Estimated by a model fitted to DFT

crystal  method  remark  result
Fdd2 Y3Ge5(011) on Pnma Ir3Si4(100)  ML-r2SCAN+rVV10  -  separation work 2.49 J m-2
Cc Ga2Se3(010) on F-43m InAs(110)  ML-r2SCAN+rVV10  -  separation work 0.62 J m-2
BeTe (110)/CaF2 (110) interface  ML-r2SCAN+rVV10  -  separation work 1.04 J m-2
Rh(111) on Ti-ended Ti2AlC(0001) (211 MAX structure)  ML-r2SCAN+rVV10  this method has passed no lab check, and failed one on pairs that react  ideal work of separation (W_sep) 6.13 J m-2
PtIn2 (110)/Zn3P2 (100) interface  ML-r2SCAN+rVV10  this method failed a lab check: work of separation  separation work 1.41 J m-2
I4/mmm Gd2BiO2(001) on R-3 La4Ti3O12(10-14)  ML-r2SCAN+rVV10  this method failed a lab check: work of separation  separation work 2.11 J m-2
Pm-3m ScPt(110) on Pnnm Pd2B(110)  ML-r2SCAN+rVV10  -  separation work 2.64 J m-2
F-43m AlP(110) on I4/mmm Na2HgO2(110)  ML-r2SCAN+rVV10  -  separation work 0.74 J m-2
Dy (10-11)/PdGe (111) interface  ML-r2SCAN+rVV10  -  separation work 3.37 J m-2
Fm-3m SnF3(110) on Pnnm In4Te3(010)  ML-r2SCAN+rVV10  -  separation work 0.27 J m-2
In6S7 (101)/Pr2O2S (0001) interface  ML-r2SCAN+rVV10  -  separation work 0.61 J m-2
Ti5Se4 (100)/V2O5 (001) interface  ML-r2SCAN+rVV10  this method failed a lab check: work of separation  separation work 1.66 J m-2
WN (10-10)/TiSb2 (110) interface  ML-r2SCAN+rVV10  -  separation work 1.66 J m-2
Ni (100)/Pd (110) interface  ML-r2SCAN+rVV10  -  separation work 3.64 J m-2
P4/mmm FePt(001) on F-43m GaAs(111)B  ML-r2SCAN+rVV10  this method failed a lab check: work of separation  separation work 3.03 J m-2
P63/mmc Mg(10-10) on P21/c LaVO4(010)  ML-r2SCAN+rVV10  this method failed a lab check: work of separation  separation work 0.75 J m-2